Machine-learning estimates, not calculations

- cubic BaSnO3(110) with a cubic SrMg(111) overlayer: ML-predicted r2SCAN+rVV10 (remark: this method failed a lab check: work of separation) work of separation 2.46 J/m²
- cubic Ge(110) with a monoclinic Gd3BiO3(100) overlayer: ML-predicted r2SCAN+rVV10 work of separation 1.34 J/m²